formula  space group  theory  result
ML h-BN/Fe (100) interface  -  ML-r2SCAN+rVV10  work of separation without relaxation 0.8 J/m^2
Cr9O14  R32  ML-r2SCAN+U  CBM effective mass 9 m_e